Calculated results with some random noise added

formula; space group; case; functional; remark; transition level above valence band (+2/0) [eV]
monoclinic HfO2; P21/c; N on O's site next to interstitial F; approximate HSE06; "N_O–F_i(+2) can rearrange into a lower defect; the host may rearrange around N_O–F_i(+2); N_O–F_i(0) can rearrange into a lower defect; N_O–F_i can rearrange into a lower defect"; 2.25